Machine-learning estimates, not calculations

1. Cu<sub>2</sub>O [Pn-3m], C<sub>Cu</sub>–C<sub>Cu</sub> complex: ML-estimated HSE06 pairing energy (> 0 is attractive) for C<sub>Cu</sub><sup>×</sup> + C<sub>Cu</sub><sup>×</sup> ⇌ (C<sub>Cu</sub>–C<sub>Cu</sub>)<sup>×</sup> 1.92 eV
2. monoclinic HfO<sub>2</sub> [P2<sub>1</sub>/c], In<sub>Hf</sub>–V<sub>Hf</sub> complex: ML-predicted HSE06 pairing energy (> 0 is attractive) for In<sub>Hf</sub><sup>×</sup> + V<sub>Hf</sub><sup>•</sup> ⇌ (In<sub>Hf</sub>–V<sub>Hf</sub>)<sup>•</sup> 0.71 eV
3. A-type La<sub>2</sub>O<sub>3</sub>, C<sub>La</sub>–N<sub>O</sub> complex: estimated HSE06 pairing energy (> 0 is attractive) for C<sub>La</sub><sup>•</sup> + N<sub>O</sub><sup>•••••••</sup> ⇌ (C<sub>La</sub>–N<sub>O</sub>)<sup>••••••••</sup> 1.64 eV
4. wurtzite GaN, Li<sub>Ga</sub>–Zr<sub>Ga</sub> complex: ML-HSE06 pairing energy (> 0 is attractive) for Li<sub>Ga</sub>′′ + Zr<sub>Ga</sub><sup>•</sup> ⇌ (Li<sub>Ga</sub>–Zr<sub>Ga</sub>)′ 1.19 eV